Surrogate-model predictions

Crystal, Functional, Remark, Separation work [J m-2]
Ca(001) on C-ended Ti3AlC(001) (antiperovskite structure), surrogate r2SCAN+rVV10, "this method has passed no lab check, and failed one on pairs that react", 1.56